Within ML-r²SCAN+rVV10, the Ag(111)/1L-GaSe junction is found to have an unrelaxed W<sub>sep</sub> of 0.50 J m-2.
Within ML-r²SCAN+rVV10, the PdBi<sub>2</sub>/1L-PdSe<sub>2</sub> junction is found to have an unrelaxed W<sub>sep</sub> of 0.44 J m-2.
the AuIn<sub>2</sub>(111)/1L-InSe junction was studied in ML-r²SCAN+rVV10, where its unrelaxed W<sub>sep</sub> equals 0.34 J m-2.
Within ML-r²SCAN+rVV10, the PdTe<sub>2</sub>/1L-PbI<sub>2</sub> junction is found to have an unrelaxed W<sub>sep</sub> of 0.20 J m-2.
the NiSi<sub>2</sub>(111)/1L-BiOI junction was studied in ML-r²SCAN+rVV10, where its unrelaxed W<sub>sep</sub> equals 0.28 J m-2.
Within ML-r²SCAN+rVV10, the 1T-TaSe<sub>2</sub>/1L-GeS junction is found to have an unrelaxed W<sub>sep</sub> of 0.32 J m-2.
the CuZn(110)/1L-BiOBr junction was studied in ML-r²SCAN+rVV10, where its unrelaxed W<sub>sep</sub> equals 0.31 J m-2.
Within ML-r²SCAN+rVV10, the Bi(0001)/1L-MoS<sub>2</sub> junction is found to have an unrelaxed W<sub>sep</sub> of 0.30 J m-2.
monolayer MoS2 on Ta2Se was studied in ML-r²SCAN+rVV10, where its unrelaxed W<sub>sep</sub> equals 0.35 J m-2.
the Ni(100)/1L-GaTe junction was studied in ML-r²SCAN+rVV10, where its unrelaxed W<sub>sep</sub> equals 1.36 J m-2.
Within ML-r²SCAN+rVV10, the VTe<sub>2</sub>/1L-MoSSe (Se side down) junction is found to have an unrelaxed W<sub>sep</sub> of 0.30 J m-2.
Within ML-r²SCAN+rVV10, the VTe<sub>2</sub>/1L-ZrS<sub>3</sub> junction is found to have an unrelaxed W<sub>sep</sub> of 0.30 J m-2.